Learned estimates of DFT results for materials that may not exist (not calculations)

- YCa3Ba3As17 (C2/c), (11-1) face: ML-r2SCAN VBM depth below vacuum 4.06 eV
- In0.5625Ga0.4375P/Al0.75Ga0.25As0.5P0.5 on InP(001): ML-HSE06 + spin-orbit coupling (remark: this method failed a lab check) band offset VBM(In0.5625Ga0.4375P) − VBM(Al0.75Ga0.25As0.5P0.5) 0.05 eV
- LaMg(100)/LaInO3(100) stack: ML-r2SCAN+rVV10 with HSE06 band edges (remark: this method failed a lab check) n-type Schottky barrier 0.47 eV
- barium trimolybdate (P21/c): ML-r2SCAN+U (remark: without LO-TO splitting) highest Γ-point phonon frequency 986 cm-1